ML-r2SCAN gives Mg8TiIn6GaAg (space group C2/m) an interband part of Im ε(ω) at a photon energy of 3 eV of 11.3.

ML-r2SCAN predicts that VCrAlNi (space group F-43m) has an interband part of Im ε(ω) at a photon energy of 3 eV of 24.3.

ML-r2SCAN predicts that CuY3Be4 (space group P4/mmm) has an interband part of Im ε(ω) at a photon energy of 3 eV of 10.7.

ML-r2SCAN gives Zr5Nb6GaCo (space group Pmm2) an interband part of Im ε(ω) at a photon energy of 3 eV of 16.8.